Approximate values from a learned model for possibly hypothetical materials (not simulated directly):

ML-r2SCAN meta-GGA predicts that Ba2ScFeO6 (Fm-3m) has an effective hole mass of 2.18 m_0. ML-r2SCAN meta-GGA predicts that CuZnPu2O8 (Cmmm) has an effective hole mass of 2.81 m_0. ML-r2SCAN meta-GGA gives rhombohedral C3In2N6 (#167) an effective hole mass of 2.60 m_0. ML-r2SCAN+rVV10 gives orthorhombic Bi4Ca7Cl14NpS (#36) an effective hole mass of 1.49 m_0. ML-r2SCAN+rVV10 gives triclinic C13H11NSSe (#2) an effective hole mass of 6.8 m_0. ML-r2SCAN+rVV10 predicts that trigonal CMgS2ScTm (#156) has an effective hole mass of 0.58 m_0. ML-r2SCAN meta-GGA predicts that monoclinic Ca2F10Mg3 (#12) has an effective hole mass of 12.3 m_0. ML-r2SCAN+rVV10 predicts that monoclinic Br6SnV2 (#10) has an effective hole mass of 6.5 m_0. ML-r2SCAN meta-GGA gives orthorhombic Ag2O8Te3 (#19) an effective hole mass of 8.4 m_0. ML-r2SCAN meta-GGA predicts that orthorhombic Al2CuGaO5 (#47) has an effective hole mass of 4.1 m_0. ML-r2SCAN meta-GGA gives orthorhombic N3NaSi2 (#36) an effective hole mass of 1.89 m_0. ML-r2SCAN+U predicts that Ba8CaMn4BeCr2O24 (Pm) has an effective hole mass of 12.7 m_0. ML-r2SCAN meta-GGA gives monoclinic BaC2 (#15) an effective hole mass of 3.6 m_0. ML-r2SCAN meta-GGA predicts that trigonal Bi2K3LaO6 (#164) has an effective hole mass of 2.87 m_0. ML-r2SCAN meta-GGA gives monoclinic ClCoTe (#14) an effective hole mass of 1.91 m_0. ML-r2SCAN+rVV10 gives monoclinic C7H5AgN2 (#14) an effective hole mass of 3.4 m_0.